Task: estimate the ML-r2SCAN meta-GGA result for K3PdF6 (potassium palladium fluoride) (space group P2_1/c, monoclinic).
Answer: average electron effective mass 12.9 m0

Q: What does ML-r2SCAN meta-GGA give for Ca3P2O8 (space group C2/c, monoclinic)?
A: The average electron effective mass is 0.57 m0.

Q: What does ML-r2SCAN+U+rVV10 give for Er3Mn4O15N (space group P312, trigonal)?
A: The average electron effective mass is 6.9 m0.

Task: estimate the ML-r2SCAN meta-GGA result for Sr3CaTa2O9 (strontium calcium tantalum oxide) (space group P1, triclinic).
Answer: average electron effective mass 1.28 m0